Estimated by a model fitted to DFT

Within ML-r²SCAN+rVV10, tetragonal Hf3Te2(001) with a hexagonal Ru(0001) overlayer is found to have a work of interfacial separation of 1.53 J/m2.

hexagonal CuI(10-10) with an orthorhombic BaAu2P4(001) overlayer was studied in ML-r²SCAN+rVV10, where its work of interfacial separation equals 0.56 J/m2.

cubic PtIn2(111) with a cubic TmTl(111) overlayer was studied in ML-r²SCAN+rVV10, where its work of interfacial separation equals 1.98 J/m2.

Within ML-r²SCAN+rVV10, Pm-3m SrHg(110) on I-42d AgGaS2(101) (remark: this method failed a lab check: work of separation) is found to have a work of interfacial separation of 1.57 J/m2.

hexagonal Tc(0001) with a tetragonal MnPt(001) overlayer was studied in ML-r²SCAN+rVV10, where its work of interfacial separation equals 4.59 J/m2.

P6/mmm CoSn(10-10) on Cmcm VB(010) was studied in ML-r²SCAN+rVV10, where its work of interfacial separation equals 3.85 J/m2.

orthorhombic Bi2SiO5(110) with a tetragonal Pd4Se(001) overlayer was studied in ML-r²SCAN+rVV10 (remark: this method failed a lab check: work of separation), where its work of interfacial separation equals 1.42 J/m2.

orthorhombic Zn2SnO4(001) [spinel (100)] with a monoclinic Ga2O3(100) overlayer was studied in ML-r²SCAN+rVV10, where its work of interfacial separation equals 2.25 J/m2.

cubic FeNi3(110) with an orthorhombic Pd2B(101) overlayer was studied in ML-r²SCAN+rVV10, where its work of interfacial separation equals 3.7 J/m2.

Within ML-r²SCAN+rVV10, an Al3Sc(111)/KTaO3(110) stack (remark: this method failed a lab check: a work of adhesion's change between two substrates) is found to have a work of separation (WoS) of 1.18 J/m2.

Within ML-r²SCAN+rVV10, cubic SiGe(110) with a cubic PtP2(110) overlayer is found to have a work of interfacial separation of 2.53 J/m2.

cubic Nb3Sn(110) with a cubic LaMg3(110) overlayer was studied in ML-r²SCAN+rVV10, where its work of interfacial separation equals 2.85 J/m2.

Within ML-r²SCAN+rVV10, cubic Al(110) with a monoclinic CoGe(110) overlayer is found to have a work of interfacial separation of 3.04 J/m2.

Within ML-r²SCAN+rVV10, an Y(0001)/ZnGa2O4(001) stack (remark: this method failed a lab check: a work of adhesion's change between two substrates) is found to have a work of separation (WoS) of 2.48 J/m2.

Within ML-r²SCAN+rVV10, rhombohedral ZnPdF6(12-32) with a cubic Co(111) overlayer (remark: this method failed a lab check: work of separation) is found to have a work of interfacial separation of 2.2 J/m2.

P63/mmc SrAgP(10-10) on Pnma SnS(100) was studied in ML-r²SCAN+rVV10, where its work of interfacial separation equals 0.61 J/m2.

Within ML-r²SCAN+rVV10, cubic KMgF3(110) with a cubic GaAs(100) overlayer is found to have a work of interfacial separation of 0.46 J/m2.

Within ML-r²SCAN+rVV10, monoclinic La2Si2O7(011) with a tetragonal TiAl3(001) overlayer (remark: this method failed a lab check: work of separation) is found to have a work of interfacial separation of 1.3 J/m2.

orthorhombic SrCaSi(100) with a cubic LaPd3(111) overlayer was studied in ML-r²SCAN+rVV10 (remark: this method failed a lab check: work of separation), where its work of interfacial separation equals 1.41 J/m2.

Within ML-r²SCAN+rVV10, tetragonal ZrGeO4(001) with a hexagonal Ti(0001) overlayer (remark: this method failed a lab check: work of separation) is found to have a work of interfacial separation of 4.12 J/m2.

cubic Cs2TeBr6(111) with a trigonal ZrTe2(0001) overlayer was studied in ML-r²SCAN+rVV10 (remark: this method failed a lab check: work of separation), where its work of interfacial separation equals 0.24 J/m2.

orthorhombic SrSi6N8(100) with a tetragonal TaAs(001) overlayer was studied in ML-r²SCAN+rVV10 (remark: this method failed a lab check: work of separation), where its work of interfacial separation equals 3.68 J/m2.

Within ML-r²SCAN+rVV10, cubic SiGe(110) with a tetragonal MgGeAs2(100) overlayer is found to have a work of interfacial separation of 1.5 J/m2.

Within ML-r²SCAN+rVV10, tetragonal Pd4S(001) with a cubic V3Sb(110) overlayer is found to have a work of interfacial separation of 5.44 J/m2.

Within ML-r²SCAN+rVV10, a Cu3Au(111)/B-terminated ScB2(0001) stack (remark: this method has passed no lab check, and failed one on pairs that react) is found to have a work of separation (WoS) of 3.83 J/m2.

Within ML-r²SCAN+rVV10, a Ca(001)/PtSi(210) stack (remark: this method has passed no lab check, and failed one on pairs that react) is found to have a work of separation (WoS) of 2.58 J/m2.

hexagonal Nb2AlC(0001) with an orthorhombic ZrPtGe(101) overlayer was studied in ML-r²SCAN+rVV10, where its work of interfacial separation equals 4.5 J/m2.

Within ML-r²SCAN+rVV10, I4/mmm Mn3Ga(001) on Im-3m V(100) is found to have a work of interfacial separation of 3.92 J/m2.

monoclinic La2Si2O7(011) with a tetragonal SrZnF4(001) overlayer was studied in ML-r²SCAN+rVV10, where its work of interfacial separation equals 1.14 J/m2.

Within ML-r²SCAN+rVV10, Pm-3n Mo3Si(100) on I41/amd In2S3(001) (remark: this method failed a lab check: work of separation) is found to have a work of interfacial separation of 2.19 J/m2.

Within ML-r²SCAN+rVV10, orthorhombic Rb2ZnCl4(010) with a tetragonal Zr5Te4(110) overlayer (remark: this method failed a lab check: work of separation) is found to have a work of interfacial separation of 0.45 J/m2.

hexagonal NbN(10-10) with a cubic TmMg(110) overlayer was studied in ML-r²SCAN+rVV10, where its work of interfacial separation equals 3.26 J/m2.